Machine-learning estimates, not calculations

Calculations on Mn migration by the interstitial mechanism in Cu2O (space group Pn-3m) (cuprite, charge +2) with ML-r2SCAN yield a migration barrier of 0.5 eV.
Calculations on the Y interstitial, q = +1 in AlN (space group P63mc) (wurtzite) with surrogate HSE06 yield a diffusion barrier of 1.36 eV.
Calculations on N migration by the vacancy mechanism in SrTiO3 (space group I4/mcm) (tetragonal, on O's site, paired with a vacancy of O, charge -1) with surrogate r2SCAN yield a kinetic barrier to long-range diffusion of 2.17 eV.
With ML-r2SCAN, we obtain for interstitially diffusing B in charge state +3 in GeO2 (α-quartz) a migration barrier of 0.83 eV.
Calculations on interstitial Mo diffusion in GaSb (space group F-43m) (zinc-blende, charge +1) with ML-predicted r2SCAN yield a migration barrier of 0.97 eV.
Calculations on mobile interstitial Ca, q = +2 in 4H-SiC with ML-estimated r2SCAN yield an energy barrier for diffusion (excluding formation) of 2.22 eV.
Calculations on Hf migration by the interstitial mechanism in InGaAs2 (space group P-4m2) (ordered zinc-blende, charge +1) with ML-estimated HSE06 yield a diffusion barrier of 1.25 eV.
With ML-predicted HSE06, we obtain for vacancy-assisted Te on N sites (with V_N) in charge state 0 in wurtzite GaN an activation energy for migration of 4.6 eV.
With surrogate r²SCAN, we obtain for vanadium migration by the interstitial mechanism in CdTe (space group F-43m) (zinc-blende, charge +2) a migration barrier of 1 eV.
Calculations on Be migration by the vacancy mechanism in YOF (space group R-3m) (rhombohedral, on Y's site, paired with a vacancy of Y, charge -4) with estimated HSE06 yield a kinetic barrier to long-range diffusion of 2.32 eV.
With ML-estimated r2SCAN, we obtain for migration of interstitial B in LiTaO3 (space group R3c) (rhombohedral, charge -1) an activation energy for migration of 1.36 eV.
With estimated HSE06, we obtain for the +1 state of the interstitial Sn atom in Ge (diamond-cubic) an energy barrier for diffusion (excluding formation) of 1.04 eV.
Calculations on mobile interstitial Au [+1] in zinc-blende GaP with ML-r2SCAN yield an energy barrier for diffusion (excluding formation) of 0.52 eV.
With ML-estimated r2SCAN, we obtain for Zn in interstitial configuration, q = +1 in SiO2 (space group P3221) (α-quartz) an energy barrier for diffusion (excluding formation) of 0.07 eV.
With ML-estimated r2SCAN, we obtain for arsenic migration by the vacancy mechanism in MgO (space group Fm-3m) (rock-salt, on O's site, paired with a vacancy of O, charge +3) a kinetic barrier to long-range diffusion of 2.78 eV.
With ML-r2SCAN, we obtain for the interstitial N atom in the +3 charge state in HfO2 (space group Pca21) (polar orthorhombic) a migration enthalpy of 0.94 eV.
Calculations on interstitial vanadium diffusion in β-trisilicon tetranitride (charge state +3) with ML-r2SCAN meta-GGA yield a migration barrier of 0.75 eV.
With ML-predicted HSE06, we obtain for interstitially diffusing Ge carrying total charge +2 in θ-Al2O3 a hopping barrier for long-range diffusion of 0.87 eV.
With ML-estimated r2SCAN, we obtain for the +2 state of diffusing Ge interstitials in HfSiO4 (zircon-type) a rate-limiting migration barrier of 0.82 eV.
Calculations on the interstitial N atom [-1] in In2O3 (bixbyite) with ML-r2SCAN yield a rate-limiting migration barrier of 1.73 eV.
With estimated r2SCAN, we obtain for mobile interstitial Mo with charge +3 in ZrO2 (space group P42/nmc) (tetragonal) a hopping barrier for long-range diffusion of 2.39 eV.
With ML-estimated r2SCAN, we obtain for Fe_Sn–V_Sn pair in the 0 charge state in SnO2 (space group P42/mnm) (rutile) an energy barrier for diffusion (excluding formation) of 3.5 eV.
Calculations on vacancy-mediated Si_Ca (V_Ca partner) [0] in CaF2 (space group Fm-3m) (fluorite-type) with estimated r2SCAN yield a migration barrier of 1.99 eV.
Calculations on interstitial vanadium diffusion in zinc-blende ZnS (q=+3) with estimated r2SCAN meta-GGA yield a migration barrier of 1.31 eV.